Surrogate-model predictions

Formula  Symmetry  Case  Functional  Remark  Thermodynamic charge transition level (+1/0) from the valence band [eV]
HfO2  Pca21  Cu replacing a Hf atom paired with W replacing a Hf atom  estimated HSE06  shallow levels aren't counted  1.45